Approximate values: calculated results with some random noise added.

In approximate r²SCAN, the solute segregation energy at the strongest trapping site associated with S in the Cu matrix (T = 800 K) is -1.3 eV.
The approximate r²SCAN result for the (+2/+1) CTL above the VBM of a complex of H in an interstitial position and a missing Zn atom (H_i–v_Zn) in InGaZnO4 (IGZO) (P2/m, no. 10, ordered alloy phase) (remark: the host may rearrange around v_Zn–H_i(+2); a lower state of v_Zn–H_i(+2) may be missing; the host may rearrange around v_Zn–H_i(+1)) is about -0.1 eV.
For a complex of a missing Si atom and Zr replacing Si (v_Si–Zr_Si) in alpha-quartz silica (P3221, no. 154) (remark: Zr_Si–v_Si(-2) can rearrange into a lower defect; Zr_Si–v_Si(-2) may not be converged; Zr_Si–v_Si can rearrange into a lower defect), the (−1/−2) CTL above the VBM expected from approximate r²SCAN is about 4.75 eV.
Going by approximate HSE06, the complex binding energy (positive if bound) for neutral defects for a complex of Sc replacing Ga and Ca replacing Ga (Sc_Ga–Ca_Ga) in α-gallium nitride should be 0.24 eV.
The approximate r²SCAN functional places the segregation energy relative to bulk silicon for As in place of Ge or Si at the interface of Si0.5Ge0.5 on Si(001) (0.84×10¹⁴ per cm²) (remark: the alloy is an ordered stand-in) at -0.04 eV.
For the (0/−1) CTL below the CBM of a complex of S replacing N and Be replacing Al (S_N–Be_Al) in wurtzite aluminum nitride (remark: at or just beyond a band edge in HSE06), approximate HSE06 yields about 0.0 eV.
Approximate r2SCAN+rVV10 puts the interfacial work of separation for Pm-3m TmIn3(100) on Pm-3m YZn(100) at about 2.2 J/m^2.
System: Hg in the Al matrix (T = 500 K); functional: approximate r²SCAN; Gibbs free energy of grain boundary segregation: about -0.3 eV.
Approximate HSE06 barrier to long-range migration in three dimensions for diffusion of interstitial Sn in diamond-cubic carbon (Fd-3m, no. 227, q=+2) (remark: r2SCAN's barrier changed by -0.55 eV from the smaller supercell to the larger, so it may not be converged in the cell's size; In r2SCAN a form with the displaced host atom further from the guest, or the host further rearranged, lies up to 0.5 eV below the lowest compact form): about 4.31 eV.
Note on a complex of Sn replacing Zn and Si replacing Zn (Sn_Zn–Si_Zn) in wurtzite zinc oxide (P63mc, no. 186): metastable (+3/+2) CTL below the CBM with approximate HSE06 is about 1.1 eV.
The approximate r2SCAN (VASP, unrelaxed) data give the change in electron Schottky barrier height for B_Si in the film at the a-Ti0.50(Si,Ge)0.50/Si0.5Ge0.5 interface (sample 1, site 2, neighbors: 2 Ti, 3 Ge, 2 Si) as about 0.16 eV.
The approximate HSE06 functional places the impurity segregation energy (interface minus bulk Si0.75Ge0.25) for In substituting for Ge or Si at the Si0.75Ge0.25/Si(110) heterointerface (2D concentration of 1.19×10¹⁴ atoms per cm²) (remark: the alloy is an ordered stand-in) at -0.01 eV.
The entry for a complex of H in an interstitial position and S replacing O (H_i–S_O) in low quartz (silica) records the approximate HSE06 metastable (0/−1) CTL below the CBM as about 3.47 eV.
The table lists the approximate HSE06 complex binding energy (positive if bound) for Ga_Sn^{0} + Ta_Sn^{+1} → (Ga_Sn-Ta_Sn)^{+1} for a complex of Ta replacing Sn and Ga replacing Sn (Ta_Sn–Ga_Sn) in rutile tin dioxide as about 0.3 eV.
In this work, the φBn for Zr3Au on top of CdZnTe2(110) (remark: this method failed its lab check) at the approximate r2SCAN with HSE06 band edges level is about -0.1 eV.
